Machine-learning estimates, not calculations

estimated HSE06 predicts that C on the O site adjacent to Be on the Hf site (C_O–Be_Hf) in monoclinic hafnia has a binding energy (positive if they attract) (Be_Hf(-2) + C_O(-2) → Be_Hf–C_O(-4)) of -0.96 eV.
ML-predicted HSE06 gives Au on Si's site next to Ta on C's site in 3C-SiC [F-43m] a binding energy (positive if they attract) (between neutral defects) of 3.72 eV.